Machine-learning estimates for materials that may not exist (not first-principles results).

ZrWNi2B2 (space group Pmn2_1) by ML-r²SCAN → modulus of elasticity in shear 162 GPa
ordered Ga0.25Al0.75Sb0.75P0.25 (210) (space group Pmn2_1) by ML-r2SCAN+rVV10 → surface energy 0.7 J/m2